Values estimated by a neural network for possibly hypothetical materials (not first-principles results).

ML-DFT-r2SCAN predicts that one iridium and one tellurium atom with their lattice sites swapped in Ca3Ir4Te4 (I-43m, No. 217) (charge: 0) has an energy to exchange two nearby atoms of 2.75 eV.

ML-r2SCAN+rVV10 gives one sulfur and one germanium atom with their lattice sites swapped in germanium(IV) sulfide (P21/c, No. 14) (charge: 0) an energy to exchange two nearby atoms of 4.32 eV.

ML-DFT-r2SCAN predicts that one barium and one selenium atom with their lattice sites swapped in BaZnSnSe4 (P4mm, No. 99) (charge: 0) has an energy to exchange two nearby atoms of 4.44 eV.

ML-DFT-r2SCAN gives one ruthenium and one titanium atom with their lattice sites swapped in Ti5TaRu6 (Immm, No. 71) (charge: 0) an energy to exchange two nearby atoms of 2.21 eV.